Estimated by a model fitted to DFT

We ran ML-predicted r2SCAN+rVV10 on TiAlN2(001) [P4/mmm] [rock salt (100)] with a ScRh3(110) [Pm-3m] overlayer and found that its ideal work of separation (W_sep) is 3.5 J/m². We ran ML-predicted r2SCAN+rVV10 on R-3m RbTmO2(0001) on R-3m YOF(0001) and found that its ideal work of separation (W_sep) is 0.2 J/m². We ran ML-predicted r2SCAN+rVV10 on a Ce(111)/HfO2(001) (tetragonal zirconia structure) stack (remark: this method failed a lab check: a work of adhesion's change between two substrates) and found that its separation work is 1.9 J/m². We ran ML-predicted r2SCAN+rVV10 on La(111) [Fm-3m] with an InTe(100) [Fm-3m] overlayer and found that its ideal work of separation (W_sep) is 2.1 J/m². We ran ML-predicted r2SCAN+rVV10 on WS2(0001) [P63/mmc] with a CoPt(001) [P4/mmm] overlayer (remark: this method failed a lab check: work of separation) and found that its ideal work of separation (W_sep) is 1.6 J/m². We ran ML-predicted r2SCAN+rVV10 on an Ir(111)/Ta-terminated Ta2AlC(0001) (211 MAX structure) stack (remark: this method has passed no lab check, and failed one on pairs that react) and found that its separation work is 6.3 J/m². We ran ML-predicted r2SCAN+rVV10 on K2PtCl6(100) [Fm-3m] with a NbP(001) [I41md] overlayer (remark: this method failed a lab check: work of separation) and found that its ideal work of separation (W_sep) is 1.9 J/m². We ran ML-predicted r2SCAN+rVV10 on SiO2(100) [P41212] with a MgAg(100) [Pm-3m] overlayer (remark: this method failed a lab check: work of separation) and found that its ideal work of separation (W_sep) is 2.4 J/m². We ran ML-predicted r2SCAN+rVV10 on TiS3(001) [P21/m] with a SnO2(101) [P42/mnm] overlayer and found that its ideal work of separation (W_sep) is 0.4 J/m². We ran ML-predicted r2SCAN+rVV10 on BN(0001) [P63/mmc] with a W5Si3(110) [I4/mcm] overlayer (remark: this method failed a lab check: work of separation) and found that its ideal work of separation (W_sep) is 0.5 J/m². When CaGeN2(110) [I-42d] with a TiIr3(100) [Pm-3m] overlayer is calculated with ML-predicted r2SCAN+rVV10 (remark: this method failed a lab check: work of separation), the ideal work of separation (W_sep) is 2.6 J/m². We ran ML-predicted r2SCAN+rVV10 on As(0001) [R-3m] with a Ti3SiC2(0001) [P63/mmc] overlayer and found that its ideal work of separation (W_sep) is 2.6 J/m². We ran ML-predicted r2SCAN+rVV10 on ZnSnP2(100) [I-42d] with an YP(100) [Fm-3m] overlayer (remark: this method failed a lab check: work of separation) and found that its ideal work of separation (W_sep) is 0.7 J/m². We ran ML-predicted r2SCAN+rVV10 on Ir(111) [Fm-3m] with a Ti3AlN(110) [Pm-3m] overlayer and found that its ideal work of separation (W_sep) is 5.8 J/m². We ran ML-predicted r2SCAN+rVV10 on Ti5Al2C3(0001) [R-3m] with a Cu3Al(100) [Pmmn] overlayer and found that its ideal work of separation (W_sep) is 4 J/m². We ran ML-predicted r2SCAN+rVV10 on a Ca(001)/CaWO4(001) (scheelite structure) stack (remark: this method failed a lab check: a work of adhesion's change between two substrates) and found that its separation work is 1.3 J/m². We ran ML-predicted r2SCAN+rVV10 on TiRu(111) [Pm-3m] with a NbIr(101) [P4/mmm] overlayer and found that its ideal work of separation (W_sep) is 4.4 J/m². We ran ML-predicted r2SCAN+rVV10 on I4/mcm W5Si3(101) on I4/mcm TiSb2(112) and found that its ideal work of separation (W_sep) is 2.8 J/m². When Fm-3m Au(100) on Cmcm YGe3(010) is calculated with ML-predicted r2SCAN+rVV10, the ideal work of separation (W_sep) is 2.7 J/m². When TiGe2(111) [Fddd] with a ThNi2(10-10) [P6/mmm] overlayer is calculated with ML-predicted r2SCAN+rVV10, the ideal work of separation (W_sep) is 3.8 J/m². We ran ML-predicted r2SCAN+rVV10 on La2Sn2O7(100) [Fd-3m] with a TlAlF4(001) [P4/mmm] overlayer and found that its ideal work of separation (W_sep) is 1.3 J/m². When Na3OCl(110) [Pm-3m] with a CaF2(110) [Fm-3m] overlayer is calculated with ML-predicted r2SCAN+rVV10, the ideal work of separation (W_sep) is 0.8 J/m². We ran ML-predicted r2SCAN+rVV10 on Im-3m Na(110) on Fm-3m K2O(110) (remark: this method failed a lab check: work of separation) and found that its ideal work of separation (W_sep) is 0.5 J/m². When Y2Ge2O7(001) [P43212] with a Rh(110) [Fm-3m] overlayer is calculated with ML-predicted r2SCAN+rVV10 (remark: this method failed a lab check: work of separation), the ideal work of separation (W_sep) is 1.3 J/m².